Estimates, from a fitted model

For each compound: ML-estimated volume per atom [Å³/atom]; ML-estimated rigidity modulus [GPa]
Ba3B1.8Sb0.2S6: 25.6 16.6
Fe0.96Al0.04H5CNCl2O2 (#15): 12.16 11.7
AgC6N4Cl4O10: 15.36 6.3
Li0.8Ag1.2Se: 19.62 18.0
CsIn2Ag5O6: 16.52 21.2
ErVH5CO7: 9.72 26.8
Ca5Si4: 25.5 33.2
Ho2B5F21: 13.17 16.4
Ga0.15In0.85Bi: 31.8 14.8
Al2TiO4F2: 10.34 95
EuNiGe: 21.1 33.1
VC0.65N0.35: 9.13 188
Ba3Al2N4: 17.76 37.7
Dy2NiGe4O12: 12.73 53
NdHSeO5: 12.60 32.8
Sm3TaO7: 13.94 79
Na5Hf2I13 (C2/m): 38.2 6.2
Y4Ge2Te3O7: 17.55 39.4
Na4Ca21Bi18 (#15): 31.6 18.1
Tb0.03Pr2.97ReO7: 14.16 64
Sc4SiP6N2O26: 13.67 34.5
ZrAg2S3: 20.5 19.0
Cs2SnN2Cl2O6: 20.5 8.6
Rb2Ge2S5: 28.5 8.8
INaTe3: 35.5 7.9
Sr3AsP2: 28.9 26.1
LiGaPd2: 13.51 41.7
Ba3Te2C3O9F2: 16.42 21.1
InPSSe3: 26.2 13.4
MnVH2O5: 10.35 28.6
Rb0.6Na0.4: 68.6 1.20
Sn2PdCl6: 26.5 8.0